Output of a DFT surrogate for known or invented materials:

ML-r2SCAN gives Pb3Ta in contact with a-ZrO2, with 4.5 interfacial O atoms per nm² (remark: a learned potential made the glass; this method failed a lab check) an effective work function of 4.3 eV.

ML-r²SCAN+rVV10 predicts that amorphous Mo70Hf18Si12 oxide (remark: a learned potential made the glass) has a Young's modulus of 49 GPa.

ML-r2SCAN gives La3Ga2YO9 in P-3m1 a mean electron mass of 0.8 m_e.

ML-r²SCAN+rVV10 gives a (201)-oriented Ba3Ir surface in Cmmm a work function of 2.4 eV.

ML-HSE06 gives Na8InGa3I4O24 in P-1 an electronic permittivity of 3.4.

ML-r²SCANh predicts that ZnSbO2Cl in Cmcm (remark: without LO-TO splitting) has a top optical phonon of 661 cm-1.

ML-r2SCAN predicts that the (111) surface of HfZrCo in P4/nmm has a surface energy of 2.0 J/m2.

ML-r²SCAN and r²SCAN+rVV10 gives NiMnSe2 in P-3m1 a static permittivity of 21.

ML-r2SCAN gives a (10-10)-oriented NiAu2Mo6 surface in P-3m1 a surface energy of 2.3 J/m2.

ML-r2SCAN predicts that MgGe(AlO3)2 in R-3 has a mean lattice thermal conductivity with one isotope of each element at 300 K by the Boltzmann equation in r2SCAN of 18 W/(m K).

ML-r2SCAN gives a (012)-oriented Sr4AgGa3 surface in Pmm2 an adsorption energy of H by r2SCAN of -0.6 eV.

ML-r2SCAN gives YPdAgZn in F-43m an estimated band gap of 0.0 eV.

ML-r²SCAN+rVV10 predicts that ScTe6I3 in R-3c (remark: without LO-TO splitting) has a top optical phonon of 221 cm-1.

ML-r²SCAN with HSE06's shift gives amorphous (SiO2)0.765(Na2O)0.154(B2O3)0.08 (remark: a learned potential made the glass; this method failed a lab check) an estimated Tauc gap of 6.4 eV.

ML-r²SCAN+rVV10 predicts that Ca5Cd5Sn2Te12 in P-1 has a shear modulus of 20 GPa.

ML-r2SCAN predicts that Ir5TlP in P4/mmm has a plasma energy in r2SCAN of 4.7 eV.